Estimated by a model fitted to DFT

* baddeleyite-type HfO2, nitrogen incorporated on the oxygen sublattice complexed with beryllium incorporated on the hafnium sublattice: estimated HSE06 complex binding energy (positive if bound) for Be_Hf²⁻ + N_O⁻ ⇌ (Be_Hf-N_O)³⁻ -0.58 eV